Surrogate-model predictions

When As on N's site next to Sc on Al's site in wurtzite AlN is calculated with ML-estimated HSE06, the fixed-charge binding energy (q = +4) is 0.66 eV.